ML estimates for real and hypothetical materials (not simulated directly).

The N_O defect in Li₃PO₄ (space group Pmn2₁) was studied in ML-r²SCAN with HSE06 band edges (remark: further charges may be stable), where its transition level above valence band (+1/0) equals 1.5 eV.
Within ML-r2SCAN, an isolated Cu impurity in Pd is found to have a heat of solution from its element of -0.2 eV.
Within ML-r2SCAN, the VNi₂/InP (001) contact is found to have an interface energy of 0.3 J/m².
the interface of LaAl₀.₂₅Ga₀.₇₅O₃ with BiAlO₃ on AgNbO₃(001) was studied in an ML model of a dielectric-dependent hybrid with spin–orbit coupling (remark: this method failed a lab check), where its electron barrier from the first layer into the second equals -2.1 eV.
Within ML-r²SCAN+rVV10, NbWCuS₆ (space group P1) (temperature: 300) is found to have a mean lattice thermal conductivity with one isotope of each element at 300 K by the Boltzmann equation in r2SCAN of 11 W/(m K).
Cu with Ca in solid solution (450 K) was studied in ML-r2SCAN, where its free energy of segregation to grain boundaries equals -1.4 eV.
a-La₀.₄₇Si₀.₃₈Al₀.₁₅O₁.₂₂₉N₀.₃₀₇ was studied in ML-HSE06 (remark: a learned potential made the glass), where its predicted gap with tail states equals 4.4 eV.
Within ML-r²SCAN+rVV10 with HSE06 band edges, P31c Si3N4(10-10) on C2/c SrAl4O7(001) is found to have a valence offset (film less substrate) of 1.3 eV.
Within ML-r2SCAN, the Al_Cu–Cu_Al double antisite in Sc₃Cu₂Al (space group P4/mmm) (charge: 0) is found to have an energy to exchange two nearby atoms of 0.1 eV.
BaFe4Zr2O11 (space group C2/c) was studied in ML-r²SCAN+U, where its formation energy equals -2.5 eV per atom.
Au with Ru in solid solution (450 K) was studied in ML-r2SCAN, where its free energy of segregation to grain boundaries equals -0.1 eV.
Within ML-r2SCAN, a-In₂₁S₇₉ (remark: a learned potential made the glass) is found to have a static dielectric constant of 11.
Within ML-r²SCAN+rVV10, a-Si₉B₉N₁₃S₆₉ (3.133 g/cc) (remark: a learned potential made the glass) is found to have a Young's modulus of 86 GPa.
Within ML-r²SCAN with hybrid band edges, amorphous Hf0.6Ti0.4O1.45N0.36 on 4H-SiC (remark: a learned potential made the glass; this method failed a lab check) is found to have an electron barrier of -0.3 eV.
Ag₇Ni₂Zn (space group P4/mbm) was studied in ML-r2SCAN, where its phonon-limited resistivity at 300 K equals 6 μΩ cm.
Within ML-r²SCAN+rVV10, KBiMgCl6 (space group P-31c) is found to have a bulk modulus of 20 GPa.
Vanadium on the Mg site in MgS (space group Fm3̄m) was studied in ML-HSE06 (remark: further charges may be stable), where its transition level above valence band (+1/0) equals 1.3 eV.
Within ML-r2SCAN, amorphous SiO2/HfO2 with an oxide layer of 75% Rb and 25% Na (remark: a learned potential made the glass; this method failed a lab check; the HfO2 is largely crystalline) is found to have a threshold shift of -2.12 V.
Cd(0001) on BaF2(111) (fluorite structure) was studied in ML-r²SCAN+rVV10 (remark: this method failed a lab check), where its work of separation equals 0.4 J/m².
Within ML-r²SCAN with HSE06 band edges, Al on O's site in MgAl2O4 (space group Pnma) (in the growth that favours it most) (remark: further charges may be stable) is found to have a formation energy with Fermi level in mid gap of 5.2 eV.
Within ML-HSE06, amorphous Si54Y23Sc23 oxide (remark: a learned potential made the glass) is found to have a predicted gap with tail states of 5.7 eV.
Within ML-r²SCAN+rVV10, the (100) facet of AgW₆Te₆ (space group C2/m) is found to have a surface energy of 0.2 J/m².
Within ML-r²SCAN+rVV10, the (111) facet of Ba₃ScRhAsO₄ (space group P4/nmm) is found to have a surface energy of 0.9 J/m².
Si0.65625Ge0.34375/AlAs0.3125P0.6875 on Si0.59375Ge0.40625(110) was studied in ML-HSE06 with spin–orbit coupling (remark: this method failed a lab check), where its electron barrier from the first layer into the second equals -0.1 eV.